# Estimates from a network trained on simulations for known or invented materials (not calculations)

Within ML-DFT (r2SCAN), Sr3Sn2H4Ir2Au4 (#216) is found to have a modulus of elasticity in shear of 26.8 GPa.
Within ML-DFT (r2SCAN), Al2MnV (#216) is found to have a modulus of elasticity in shear of 57 GPa.
Bi6Sn3Nb6La2Sb (#143) was studied in ML-DFT (r2SCAN), where its modulus of elasticity in shear equals 44.6 GPa.
Mn3Tl6FeBr9F5 (Pc) was studied in ML-r2SCAN+U, where its modulus of elasticity in shear equals 9.2 GPa.
Within ML-DFT (r2SCAN), ScAg4Ga2 (Cmmm) is found to have a modulus of elasticity in shear of 28.1 GPa.
Rb3CaLa3Te7 (R3m) was studied in ML-r2SCAN+rVV10, where its modulus of elasticity in shear equals 16.6 GPa.
BiBa2RbI2 (#2) was studied in ML-r2SCAN+rVV10, where its modulus of elasticity in shear equals 8.0 GPa.
Within ML-DFT (r2SCAN), C20H22O4 (#5) is found to have a modulus of elasticity in shear of 5.3 GPa.
InAg3Sc4 (#229) was studied in ML-DFT (r2SCAN), where its modulus of elasticity in shear equals 35.0 GPa.
Within ML-r2SCAN+rVV10, ZnMgSe2 (#1) is found to have a modulus of elasticity in shear of 21.1 GPa.
In2PuBaKSe8 (#1) was studied in ML-r2SCAN+rVV10, where its modulus of elasticity in shear equals 12.8 GPa.
Within ML-DFT (r2SCAN), InRh6Zr5 (#71) is found to have a modulus of elasticity in shear of 40.4 GPa.
ZnCa3O (#221) was studied in ML-r2SCAN+rVV10, where its modulus of elasticity in shear equals 30.8 GPa.
Within ML-DFT (r2SCAN), RhIn2Ge2 (#127) is found to have a modulus of elasticity in shear of 26.0 GPa.
SnBaAg2O4 (#12) was studied in ML-DFT (r2SCAN), where its modulus of elasticity in shear equals 24.5 GPa.
Within ML-DFT (r2SCAN), Ag2CuC2O6 (#6) is found to have a modulus of elasticity in shear of 16.3 GPa.